Properties predicted by machine learning for possibly hypothetical materials (not first-principles results):

CuSiCr₄Se₈ (F-43m), Cu–Si antisite pair, charge: 0 / ML-r²SCAN / ΔE for site exchange of a nearby atom pair 0.94 eV
ordered Ga₀.₂₅Al₀.₇₅P (P-43m), Al–Ga antisite pair, charge: 0 / ML-r²SCAN / ΔE for site exchange of a nearby atom pair -0.06 eV
iron silicide (Fe₅Si) (Immm), Fe–Si antisite pair, charge: 0 / ML-r²SCAN / ΔE for site exchange of a nearby atom pair -0.05 eV
Hg2GeBi4 (P-42m), Hg and Ge on each other's sites, charge: 0 / ML-r2SCAN+rVV10 / ΔE for site exchange of a nearby atom pair 0.02 eV
magnesium platinum oxide (Mg₄PtO₆) (R-3c), Mg–Pt antisite pair, charge: 0 / ML-r²SCAN / ΔE for site exchange of a nearby atom pair 2.17 eV
cobalt palladium oxide (CoPdO₄) (P2₁/c), Pd–Co antisite pair, charge: 0 / ML-r2SCAN+U / ΔE for site exchange of a nearby atom pair 0.15 eV
actinium cobalt germanide (Ac₃Co₂Ge₃) (Cmcm), Co–Ge antisite pair, charge: 0 / ML-r²SCAN / ΔE for site exchange of a nearby atom pair 1.24 eV
Mn4IrAl (Amm2), Ir and Al on each other's sites, charge: 0 / ML-r²SCAN / ΔE for site exchange of a nearby atom pair 0.59 eV
C₁₂H₁₈F₄O₆ (P2₁2₁2), F–C antisite pair, charge: 0 / ML-r2SCAN+rVV10 / ΔE for site exchange of a nearby atom pair 2.05 eV
scandium platinum silicide (ScPtSi) (Pnma), Pt–Si antisite pair, charge: 0 / ML-r²SCAN / ΔE for site exchange of a nearby atom pair 1.91 eV
HoErLuYO₆ (Ibca), Y–Ho antisite pair, charge: 0 / ML-r²SCAN / ΔE for site exchange of a nearby atom pair -0.11 eV
sodium lithium uranium selenide (NaLiUSe₃) (C2/m), Na–Se antisite pair, charge: 0 / ML-r²SCAN / ΔE for site exchange of a nearby atom pair 3.82 eV
C₁₆H₁₉OP (P2₁), H–C antisite pair, charge: 0 / ML-r²SCAN / ΔE for site exchange of a nearby atom pair 0.59 eV
Li₃HoInB₁₅N₁₂O₉ (P3), B–Li antisite pair, charge: 0 / ML-r²SCAN / ΔE for site exchange of a nearby atom pair 4.47 eV
francium copper antimonide (Fr₅CuSb₂) (R-3m), Fr–Cu antisite pair, charge: 0 / ML-r²SCAN / ΔE for site exchange of a nearby atom pair 1.81 eV
lithium metathiogermanate (Imm2), Li–Ge antisite pair, charge: 0 / ML-r2SCAN+rVV10 / ΔE for site exchange of a nearby atom pair 1.60 eV
ordered Mg₀.₂Hg₀.₈S (I-4m2), Hg–Mg antisite pair, charge: 0 / ML-r2SCAN+rVV10 / ΔE for site exchange of a nearby atom pair -0.06 eV
Y₂O₂(GeN₂) (P-3m1), N–O antisite pair, charge: 0 / ML-r²SCAN / ΔE for site exchange of a nearby atom pair 1.33 eV
LaAuAl (Pnma), Al and Au on each other's sites, charge: 0 / ML-r²SCAN / ΔE for site exchange of a nearby atom pair 0.27 eV
Cd₂ZnSiS₄ (Pmn2₁), Cd–Zn antisite pair, charge: 0 / ML-r²SCAN / ΔE for site exchange of a nearby atom pair -0.12 eV
Ca₂CuFeO₃Se (P4/nmm), Cu–Fe antisite pair, charge: 0 / ML-r²SCAN / ΔE for site exchange of a nearby atom pair 2.16 eV
In₂Ga₄TeSe₂S₁₂ (P-1), S–Te antisite pair, charge: 0 / ML-r²SCAN / ΔE for site exchange of a nearby atom pair 0.11 eV
calcium metagermanate (Pnma), Ca–Ge antisite pair, charge: 0 / ML-r²SCAN / ΔE for site exchange of a nearby atom pair 4.63 eV
Lu3RuO7 (Cmc21), Lu and Ru on each other's sites, charge: 0 / ML-r²SCAN / ΔE for site exchange of a nearby atom pair 1.95 eV